orthorhombic Hf2 N2 S1 (Pmn2₁, no. 31) by ML-DFT-r2SCAN => single-crystal elastic constant C33 258 GPa
tetragonal Au7 Ga1 La1 Y1 Zn2 (P4mm, no. 99) by ML-DFT-r2SCAN => single-crystal elastic constant C33 138 GPa
tetragonal Ag1 Nb6 Sn1 (P4/mmm, no. 123) by ML-DFT-r2SCAN => single-crystal elastic constant C33 241 GPa
Ba3Co3SiGe3N2 (R3m) by ML-DFT-r2SCAN => single-crystal elastic constant C33 116 GPa
triclinic Au2 Na1 S6 Tb1 (P1̄, no. 2) by ML-DFT-r2SCAN => single-crystal elastic constant C33 54 GPa
tetragonal Ba4 Bi8 F1 Pd2 Sb1 (I4̄, no. 82) by ML-r²SCAN+rVV10 => single-crystal elastic constant C33 58 GPa
Ti2MnAs2 (P4/mbm) by ML-DFT-r2SCAN => single-crystal elastic constant C33 178 GPa
hexagonal Al1 C2 Cu1 V4 (P6̄m2, no. 187) by ML-DFT-r2SCAN => single-crystal elastic constant C33 320 GPa